Formula, Space group, Functional, Bulk modulus B0 [GPa]
ZrTi₂Co, No. 123, ML-DFT (r2SCAN), 117
MnGa₂Se₂S₂, No. 156, ML-DFT (r2SCAN), 31.5
ZrZn₂Sn, No. 131, ML-DFT (PBEsol), 104
NaLaSe₂, No. 123, ML-DFT (r2SCAN), 42.4
Cr₃In₂Cu₃Ni₂O₁₈, No. 15, ML-r2SCAN+U, 141
B₂SbP, No. 160, ML-r2SCAN+rVV10, 132
Ac₂Ag₃Al₅, No. 99, ML-DFT (r2SCAN), 75
ordered Te₂Se₀.₅S₃.₅C, No. 12, ML-r2SCAN+rVV10, 16.1
MnSr₁₅Te₁₆, No. 160, ML-r2SCAN+rVV10, 34.2
Sc4RuTe, P21/m, ML-DFT (r2SCAN), 72
BaHf₆Nb₈, No. 13, ML-r2SCAN+rVV10, 84
RhPtCuZn, F-43m, ML-DFT (r2SCAN), 207
BaLa₂N₆, No. 139, ML-DFT (r2SCAN), 92
HfTaCo₂, No. 225, ML-DFT (r2SCAN), 186
Ni₄Zn₃Sb, No. 229, ML-DFT (r2SCAN), 162
C₁₇H₁₃ClO₂, No. 4, ML-r2SCAN+rVV10, 11.6